Neural-network predictions for known or invented materials (not first-principles results).

hexagonal WN(0001) contact on GeSe2(100) [Ibam]; ML-r2SCAN+rVV10 with HSE06 band edges (remark: this method failed a lab check); n-type Schottky barrier height 0.9 eV
P6/mmm NbB2(10-11) on I-42d ZnCN2(100); ML-r2SCAN+rVV10 with HSE06 band edges (remark: this method failed a lab check); n-type Schottky barrier height 2.5 eV
tetragonal Fe2B(001) contact on orthorhombic Ca3VN3(001); ML-r2SCAN+rVV10 with HSE06 band edges (remark: this method failed a lab check); n-type Schottky barrier height 0.7 eV
Fm-3m Ag(111) on P213 RuSi(100); ML-r2SCAN+rVV10 with HSE06 band edges (remark: this method failed a lab check); n-type Schottky barrier height 0.4 eV
L12 CuAu3(111) contact on cubic BAs(111)A, coincidence cell 3; ML-r2SCAN+rVV10 with HSE06 band edges (remark: this method failed a lab check); n-type Schottky barrier height 1.4 eV
cubic LaMg(110) contact on orthorhombic SrN6(011); ML-r2SCAN+rVV10 with HSE06 band edges (remark: this method failed a lab check); n-type Schottky barrier height 1.0 eV
CsCl-type TmTl(100) contact on trigonal La2O3(0001); ML-r2SCAN+rVV10 with HSE06 band edges (remark: this method failed a lab check; 4f levels left out); n-type Schottky barrier height 0.8 eV
fcc Au(100) contact on cubic SrO(100); ML-r2SCAN+rVV10 with HSE06 band edges (remark: this method failed a lab check); n-type Schottky barrier height 3.0 eV